Estimates for ideal, clean interfaces

formula	method	remark	work of separation [J m⁻²]
hexagonal Zr (0001)/cubic ScAs (100) interface	surrogate r2SCAN+rVV10	-	2.67
Fd-3m LaRu2(110) on Pa-3 SrN2O6(110)	surrogate r2SCAN+rVV10	this method failed a lab check: work of separation	2.45
orthorhombic HfGe2 (010)/cubic PtIn2 (110) interface	surrogate r2SCAN+rVV10	-	2.09
cubic Ir (100)/cubic BaO (100) interface	surrogate r2SCAN+rVV10	this method failed a lab check: work of separation	1.29
cubic TiIr3 (100)/cubic ZrIr3 (110) interface	surrogate r2SCAN+rVV10	-	5.43
Fm-3m ZrN(100) on Fm-3m TbTe(100)	surrogate r2SCAN+rVV10	-	1.04
Fm-3m Ir(111) on R-3m Bi(01-12)	surrogate r2SCAN+rVV10	-	2.68
R-3c LaCuO3(11-20) on Ia-3 Dy2O3(110)	surrogate r2SCAN+rVV10	this method failed a lab check: work of separation	2.1